Output of a DFT surrogate for materials that may not exist.

[ML-HSE] KCa3GaAl2Ge3O14 (P1), (010)-oriented surface, from the bulk band edges: ionization energy = 7.62 eV
[ML-HSE] potassium zinc scandium sulfide KZnScS3 (Cmcm), substitutional As impurity at the S site (remark: further charges may be stable): (0/1-) CTL above the VBM = 1.04 eV